Estimated by a model fitted to DFT

Compound; Method; Work of separation [J/m²]
SiC (110) [F-43m] on top of YFeO3 (100) [Pnma]; ML-r2SCAN+rVV10; 3.51
TaAs (101) [I4_1md] on top of Mo2GaC (10-10) [P6_3/mmc]; ML-r2SCAN+rVV10; 2.27